Rough figures, taken from calculations and perturbed at random

According to approximate HSE06, a V_Hf vacancy beside W on the Hf site in HfZrO4 (Pc) (an ordered alloy) (remark: the host may rearrange around W_Hf–v_Hf(+1); W_Hf–v_Hf can rearrange into a lower defect; a level of W_Hf–v_Hf may be missing) has a position of the +1/-2 level above the VBM of 1.23 eV. At the approximate HSE06 level, an empty Hf lattice site paired with a vacant O site at nearest-neighbour distance in HfO2 (Pca21) (remark: the host may rearrange around v_Hf–v_O(+1); the host may rearrange around v_Hf–v_O(0)) shows a +1/0 thermodynamic level (from VBM) of 2.17 eV.